Machine-learning estimates, not calculations

compound  method  remark  result
R3m MoS2(0001) on P3121 GaPO4(10-10)  ML-r²SCAN+rVV10  -  work of separation per unit area 0.18 J m-2
Y₂C(10-14) grown on Pt₂Ge₃(100)  ML-r²SCAN+rVV10  -  work of separation per unit area 2.74 J m-2
TiRe(110) grown on BaGeO₃(001)  ML-r²SCAN+rVV10  this method failed a lab check: work of separation  work of separation per unit area 1.04 J m-2
Ta₂AlC(0001) grown on Ti₃InN(111)  ML-r²SCAN+rVV10  -  work of separation per unit area 5.28 J m-2
TiGe₂(010) grown on Al₄CO₄(110)  ML-r²SCAN+rVV10  this method failed a lab check: work of separation  work of separation per unit area 0.97 J m-2
Rb₂PtC₂(10-10) grown on Si(100)  ML-r²SCAN+rVV10  -  work of separation per unit area 1.04 J m-2
Al(001) on Hf-terminated SrHfO₃(101)  ML-r²SCAN+rVV10  this method failed a lab check: a work of adhesion's change between two substrates  interface separation energy 1.48 J m-2
V₃Sb(111) grown on LaPb₃(111)  ML-r²SCAN+rVV10  -  work of separation per unit area 2.38 J m-2
YSi(001) grown on VRh₃(110)  ML-r²SCAN+rVV10  -  work of separation per unit area 4.11 J m-2
Pt₃Sn(111) on TaC(001)  ML-r²SCAN+rVV10  this method has passed no lab check, and failed one on pairs that react  interface separation energy 2.52 J m-2
CoAl(110) on ReB₂(10−10)  ML-r²SCAN+rVV10  this method has passed no lab check, and failed one on pairs that react  interface separation energy 4.48 J m-2
Al(100) grown on Ta₂Si(112)  ML-r²SCAN+rVV10  -  work of separation per unit area 3.31 J m-2